Surrogate-model predictions

Formula	Theory	Remark	Result
P6/mmm TiB2(0001) on Pm-3m HoHg(111)	estimated r2SCAN+rVV10	-	interface separation energy 3.94 J/m^2
MoO2(101) [P42/mnm] grown on CuAlO2(11-20) [P63/mmc]	estimated r2SCAN+rVV10	this method failed a lab check: work of separation	interface separation energy 1.89 J/m^2
RuAl(111) [Pm-3m] grown on HfO2(101) [P42/nmc]	estimated r2SCAN+rVV10	this method failed a lab check: work of separation	interface separation energy 1.93 J/m^2
Al(111) on top of fluorite-structured SrF2(111)	estimated r2SCAN+rVV10	this method failed a lab check: a work of adhesion's change between two substrates	work of interfacial separation per unit area 0.43 J/m^2
LiI(111) [Fm-3m] grown on CuI(111)A [F-43m]	estimated r2SCAN+rVV10	-	interface separation energy 0.58 J/m^2
ThTe(100) [Pm-3m] grown on CsAgO(110) [I4/m]	estimated r2SCAN+rVV10	this method failed a lab check: work of separation	interface separation energy 2.85 J/m^2
SrPd5(10-10) [P6/mmm] grown on CaCN2(01-12) [R-3m]	estimated r2SCAN+rVV10	this method failed a lab check: work of separation	interface separation energy 0.97 J/m^2
Mo(110) on top of Ti-terminated 312 MAX-structured Ti3SiC2(0001)	estimated r2SCAN+rVV10	this method has passed no lab check, and failed one on pairs that react	work of interfacial separation per unit area 4.9 J/m^2
Zr5Al3C(0001) [P63/mcm] grown on NiAl(110) [Pm-3m]	estimated r2SCAN+rVV10	-	interface separation energy 3.2 J/m^2
P63/mmc MoSe2(0001) on R-3 CaSnO3(01-12)	estimated r2SCAN+rVV10	-	interface separation energy 0.42 J/m^2
Ag(100) [Fm-3m] grown on Mo3B2(201) [P4/mbm]	estimated r2SCAN+rVV10	-	interface separation energy 2.51 J/m^2
Fm-3m LaSb(100) on Pmn21 Ag3PS4(100)	estimated r2SCAN+rVV10	this method failed a lab check: work of separation	interface separation energy 0.91 J/m^2